These calculated values have been blurred a little, so none is exact

| Formula | Symmetry | Case | Functional | Remark | Result |
|---|---|---|---|---|---|
| InGaZnO4 | P2/m | substitutional Li on the Zn site with an interstitial F atom as its nearest neighbour, an ordered alloy | approximate HSE06 | Li_Zn–F_i can rearrange into a lower defect; F_i(+1) can rearrange into a lower defect; F_i can rearrange into a lower defect | binding energy of the +1 complex 0.32 eV |
| cassiterite (SnO2) | - | Sb on Sn's site next to a vacancy of Sn | approximate HSE06 | Sb_Sn–v_Sn can rearrange into a lower defect | thermodynamic charge transition level (-2/-3) from the valence band 2.66 eV |
| monoclinic ZrO2 | - | substitutional Ge on the Zr site with one N atom in place of a host O atom as its nearest neighbour | approximate HSE06 | the host may rearrange around Ge_Zr–N_O(+7); Ge_Zr–N_O(+7) may not be converged | binding energy of the pair in charge state +7 2.2 eV |
| quartz-type GeO2 | - | substitutional F on the O site directly beside a vacant O site | approximate HSE06 | F_O–v_O(+3) may not be converged | binding energy (positive if they attract) (F_O(+1) + v_O(+2) → F_O–v_O(+3)) -0.35 eV |